Estimates, from a fitted model

For each compound: ML-estimated enthalpy of formation [eV per atom]; ML-estimated atomic volume Ω [Å³]; ML-estimated Debye temperature [K]; ML-estimated thermal conductivity κ [W/(m K)]; ML-estimated compression modulus [GPa]
Ni0.2Mn1.8N0.914: -0.39 10.87 490 9.6 140
W2SeO6: -1.8 14.60 280 3.11 68
KCdBr3: -1.5 30.3 150 0.56 20.2
OsSi2: -0.39 13.99 490 19.9 222
Hg2C6: 0.50 15.74 220 27.0 44.0
Ga0.94In0.06S: -1.0 22.0 250 6.0 33.8
NiGe3: -0.15 16.11 360 28.7 112
Zr3GeO: -1.7 16.80 370 9.5 154
RbCsTe: -1.2 49.5 110 0.77 11.8
K2RuBr6: -1.2 30.5 130 0.63 15.5
Br2O3: -0.04 17.89 190 2.10 16.6
SrCu3Ge4O12: -1.8 9.83 640 5.1 209
MgCd2: -0.07 21.2 220 62 45.6
Sb2CuV2F22: -2.5 13.90 240 1.34 16.3
Li2GeSe3: -0.9 23.3 230 2.30 31.4